Ca2Nb5O9 in P4/mmm; ML-GGA-PBEsol; shear modulus: 95 GPa